These calculated values have been blurred a little, so none is exact

Formula & System & Theory & Binding energy for E_F pinned at the conduction band's bottom [eV] \\
\hline
monoclinic ZrO2 & nearest-neighbor pair of Ge replacing a Zr atom and Al on the Zr site & approximate HSE06 & 0.42 \\